Estimates, from a fitted model

Columns: ML-estimated bandgap [eV]; ML-estimated rigidity modulus [GPa]
CsCeP2Se0.3S5.7 = 2.56 12.0
cubic Hg0.66Cd0.34Te (F-43m, cubic) = 0.23 14.6
Br0.2Se0.8 = 1.88 6.8
Zn0.97S1.85B0.15 = 2.91 24.2
SrScAgSe3 (Cmcm) = 1.76 27.8
Zr0.4Ti4.6O9 = 1.29 80
CsTa3Se2O11.98N0.02 = 3.89 39.1
Sb0.6Bi1.4Se3 = 0.71 16.9
Cd0.95Sr0.05GeO3 = 3.86 53
MnCs4Sb2Cl12 = 2.76 8.9
Rb2In2SiS6 = 3.24 12.3
Sr1.97Ca0.03NiWO6 = 3.18 68
BaPr0.11Mn0.89O3 = 2.17 54
Tb3NiGaSe7 = 1.28 30.0
GaSb0.05As0.95 = 1.24 45.4
Ba6Cu2Ge3S14 = 2.46 21.8
Cu2SiO3 = 2.77 32.7
Ni1.97Mg0.03GeO4 = 3.72 83
AlTbTe3 = 1.23 16.3
MgY2S4 = 3.31 24.2
BaV0.77Sb0.23NO2 = 2.17 31.7
YBa2SiAsO8 = 5.24 45.0
monoclinic AlCsTe2 (C2/c, monoclinic) = 2.72 6.1
Zn2.97Cd0.03P2S8 = 3.09 20.9
K4SiHg6Te10 = 1.07 8.9
Y1.9Lu0.1W4O15 = 4.00 29.8
Nb2PAuS10 = 1.62 12.7
Be0.14Zn0.86O = 3.67 51
InErSr2Se5 = 2.34 23.6
ZrBePt2S5 = 1.32 31.2
Dy2Sn0.01Ge1.99Se7 = 1.57 20.4
NaBiCl4 = 3.52 8.0